These calculated values have been blurred a little, so none is exact

- monoclinic HfO2 (space group P21/c), Si_Hf substitution paired with an extra, interstitial Cu atom: approximate HSE06 binding energy evaluated at mid-gap 1 eV
- hexagonal GaN, substitutional Mn on the Ga site immediately neighbouring the N vacancy: approximate HSE06 transition level below conduction band (+2/+1) 2.27 eV
- HfZrO4 (space group Pc), Y_Zr substitutional defect in the first coordination shell of Al occupying one Hf site, an ordered alloy: approximate HSE06 (remark: the host may rearrange around Al_Hf–Y_Zr(0)) neutral-state association energy 1.2 eV
- zircon (ZrSiO4), 1NN complex of the V_O defect with P on the Si sublattice: approximate HSE06 binding energy evaluated at mid-gap 0.69 eV
- silicon, +1 state of interstitial W atoms, unpaired electrons: 1: approximate HSE06 (remark: If the spin changes on the way, to 3 unpaired electrons, the barrier in r2SCAN could be as low as 2.05 eV; If the spin changes on the way, to 3 unpaired electrons, the barrier in HSE06 could be as low as 1.92 eV) migration enthalpy (in all three dimensions) 1.79 eV
- AlN (space group P63mc), Ni migration by the interstitial mechanism, wurtzite, charge 0: approximate HSE06 long-range migration barrier (within the (0 0 1) plane) 1.1 eV
- 4H-SiC, Mg on Si's site next to Mg on Si's site: approximate HSE06 (remark: Mg_Si–Mg_Si(-4) may not be converged; Mg_Si–Mg_Si can rearrange into a lower defect) binding energy of the pair in charge state -4 -2.28 eV
- beta-Ga2O3 (space group C2/m), Fe at a site normally held by Ga in the first coordination shell of a single C atom replacing O: approximate HSE06 complex binding energy, C_O(-1) + Fe_Ga(-1) → C_O–Fe_Ga(-2) 0.1 eV
- TaC (space group Fm-3m), Ti substituting Ta and migrating via a Ta vacancy, rock-salt: approximate r2SCAN (remark: The lowest form has the vacancy as far from the guest as the definition allows, so they may repel, and be kept together only by the definition) long-range migration barrier (in all three dimensions) 5.23 eV
- alpha-Al2O3, one Si atom in place of a host Al atom immediately neighbouring the C-on-O substitution: approximate HSE06 binding energy of the complex formed via C_O(-1) + Si_Al(+1) → C_O–Si_Al(0) 1.57 eV
- bulk hexagonal BN, beryllium in place of one boron atom next to carbon on the nitrogen site: approximate HSE06 neutral-state association energy 0.41 eV
- α-quartz SiO2, first-neighbour pair formed by Ga on the Si sublattice and the Al-on-Si substitution: approximate HSE06 neutral complex dissociation energy 0.4 eV